compound	space group	case	theory	remark	result
a-Sc0.9Hf0.1O1.33N0.15/Ge interface	-	-	ML-r2SCAN with hybrid band edges	a learned potential made the glass; this method failed a lab check	electron barrier 2.38 eV
Eu deposited on AlN (000-1)	-	-	ML-r²SCAN	-	interface energy 1.08 J/m²
KCu2Cl3	Cmcm, orthorhombic	-	ML-r2SCAN+rVV10	-	electron effective mass 0.43 electron masses
CrAsS3	Pnma, orthorhombic	(101) slab	ML-r2SCAN+rVV10	-	surface energy 0.36 J/m²
Li2Zn3Te4	P-43m, cubic	-	ML-r²SCAN	-	electronic permittivity 6.57
a-MgO-SiO2-Al2O3 (molar ratio 50.6:34.5:14.9)	-	-	ML-HSE	a learned potential made the glass	estimated gap with tail states 5.20 eV
Th2Pa2O9	Cmc21, orthorhombic	-	ML-r²SCAN	-	estimated band gap 3.23 eV
K3NbSe4	Pnma, orthorhombic	nitrogen replacing selenium (NSe)	ML-HSE	further charges may be stable	transition level above valence band (0/-1) 0.86 eV
LuTc gate electrode on a-HfO2	-	-	ML-r²SCAN	a learned potential made the glass	unrelaxed work of separation 3.64 J/m²
orthorhombic Ni3B (010)/SiO2 (001) [P41212] interface	-	-	ML-r2SCAN+rVV10	this method failed a lab check	work of separation 2.39 J/m²
GaAs0.9375P0.0625/Ge0.9375Sn0.0625 on GaAs(001)	-	-	ML-HSE06 with spin–orbit coupling	this method failed a lab check	electron barrier from the first layer into the second -0.10 eV
SrGeSeO6	C2, monoclinic	-	ML-r²SCAN	-	electron effective mass 0.61 electron masses
hexagonal C (0001)/rhombohedral MgB9N (0001) interface	-	-	ML-r2SCAN+rVV10 with HSE06 band edges	this method failed a lab check	electron barrier 1.22 eV
Ag2In2GeS6	Cc, monoclinic	at 300 K	ML-r²SCAN	-	isotopically pure lattice thermal conductivity 0.62 W/(m K)
Fe4B6O12Te	I-43m	(100) surface	ML-r2SCAN+U	-	surface energy 1.16 J/m²
PdTe2/monolayer WSSe (Se side down)	-	-	ML-r2SCAN+rVV10	-	unrelaxed work of separation 0.29 J/m²
AuPb3 on InGaP2(001)	-	-	ML-r²SCAN	-	interface energy 0.56 J/m²
Sc6TeBr10	P-1, triclinic	-	ML-r2SCAN+rVV10	-	formation energy -1.75 eV per atom
Sb (01-12)/monolayer WSSe (S side down)	-	-	ML-r2SCAN+rVV10	-	unrelaxed work of separation 0.35 J/m²
CaFe2(CO3)4	P-1, triclinic	-	ML-r²SCAN	-	formation energy -1.73 eV per atom
Ti6MnP2	P42mc	-	ML-r²SCAN	-	plasma energy in r2SCAN 2.21 eV
Sr2Pr3Nb3O14	C2, monoclinic	lanthanum replacing praseodymium (LaPr), in the growth that favours it most	ML-r2SCAN with HSE06 band edges	further charges may be stable	formation energy with Fermi level in mid gap -0.05 eV
SrY2Ga6	P6/mmm, hexagonal	-	ML-r²SCAN	-	phonon-limited resistivity at 300 K 47 μΩ cm
Mg2Cd3TeS4	P1	(010) surface, from the bulk band edges	ML-HSE	-	ionization energy 6.23 eV